Predictions of a model fitted to DFT:

With ML-r2SCAN with HSE06's shift, we obtain for melt-quenched amorphous (B2O3)0.513(SiO2)0.319(Al2O3)0.151(P2O5)0.017 (remark: a learned potential made the glass; this method failed a lab check) an estimated Tauc gap of 7.51 eV.
With ML-r2SCAN with HSE06's shift, we obtain for amorphous Si79Zr16Y5 oxynitride with 68% N (remark: a learned potential made the glass; this method failed a lab check) an estimated Tauc gap of 3.64 eV.
Calculations on melt-quenched amorphous Ge63Se22S15 with ML-r2SCAN with HSE06's shift (remark: a learned potential made the glass; this method failed a lab check) yield an estimated Tauc gap of 0.55 eV.
With ML-r2SCAN with HSE06's shift, we obtain for melt-quenched amorphous (La2O3)0.593(SiO2)0.228(TiO2)0.146(Nb2O5)0.033 (remark: a learned potential made the glass; this method failed a lab check) an estimated Tauc gap of 4.77 eV.
Calculations on amorphous Si63Al37 oxynitride with 15% N with ML-r2SCAN with HSE06's shift (remark: a learned potential made the glass; this method failed a lab check) yield an estimated Tauc gap of 5.93 eV.
With ML-r2SCAN with HSE06's shift, we obtain for melt-quenched amorphous Ti0.38Ca0.31Ga0.31O0.883N0.435 (remark: a learned potential made the glass; this method failed a lab check) an estimated Tauc gap of 3.54 eV.
Calculations on melt-quenched amorphous Al0.72Y0.19B0.09O0.879N0.414 with ML-r2SCAN with HSE06's shift (remark: a learned potential made the glass; this method failed a lab check) yield an estimated Tauc gap of 4.59 eV.
Calculations on melt-quenched amorphous Ge45Si13Se42 with ML-r2SCAN with HSE06's shift (remark: a learned potential made the glass; this method failed a lab check) yield an estimated Tauc gap of 0.84 eV.
With ML-r2SCAN with HSE06's shift, we obtain for amorphous In7Ga6Se62Te25 (remark: a learned potential made the glass; this method failed a lab check) an estimated Tauc gap of 0.90 eV.
With ML-r2SCAN with HSE06's shift, we obtain for amorphous Mo39Hf31Y18Zr12 oxide (remark: a learned potential made the glass; this method failed a lab check) an estimated Tauc gap of 4.06 eV.
With ML-r2SCAN with HSE06's shift, we obtain for melt-quenched amorphous Sb7S93 (remark: a learned potential made the glass; this method failed a lab check) an estimated Tauc gap of 2.22 eV.
With ML-r2SCAN with HSE06's shift, we obtain for melt-quenched amorphous Al0.69B0.31O0.586N0.61 (remark: a learned potential made the glass; this method failed a lab check) an estimated Tauc gap of 4.72 eV.